Rough figures, taken from calculations and perturbed at random

* polar orthorhombic HfO2, Mg on Hf's site next to a vacancy of O: approximate HSE06 (remark: the host may rearrange around Mg_Hf–v_O(+2); the host may rearrange around Mg_Hf(0)) binding energy of the complex formed via Mg_Hf(0) + v_O(+2) → Mg_Hf–v_O(+2) 1.6 eV
* bixbyite In2O3 (Ia-3), complex of Al replacing an In atom and a Mo atom occupying an In site: approximate HSE06 fixed-charge binding energy for Al_In(0) + Mo_In(+2) → Al_In–Mo_In(+2) -0.28 eV